Learned estimates of DFT results for known or invented materials (not calculations):

ML-r2SCAN+D4 run on strontium telluride (Sr3Te2) (space group I4/mmm) finished: predicted band-gap energy = 0.00 eV